Neural-network predictions (not simulated directly).

Formula  Symmetry  Functional  Remark  Result
LaH2 on GaN(10-10)  -  ML-r2SCAN with HSE06 band edges  this method failed a lab check  n-type SBH 0.8 eV
Mg8Ta7MnB32  P4/mmm  ML-DFT (r2SCAN)  -  ΔH_f -0.5 eV/atom
Ga2Mo4O9  Fmmm  ML-r2SCAN+U  -  predicted band gap 2.3 eV
crystalline AgPt/amorphous Al2O3 interface  -  ML-DFT (r2SCAN)  a learned potential made the glass; this method failed a lab check  gate electrode EWF 5.0 eV
AlSi4As (110) surface  Pmn2_1  ML-BEEF-vdW, on RPBE's structures  -  H adsorption energy (BEEF-vdW) -0.3 eV
cubic GaAs(111)B covered by orthorhombic AuSn4(001)  -  ML-r2SCAN+rVV10 with HSE06 band edges  this method failed a lab check  n-type SBH 1.0 eV
RbK2Cl9Nb12O24  P-31m  ML-DFT (r2SCAN)  -  B_0 38 GPa
trigonal Sc2C(0001) on orthorhombic antiperovskite Ba3GeO(010)  -  ML-r2SCAN+rVV10  this method failed a lab check  work of interfacial separation 1.1 J/m²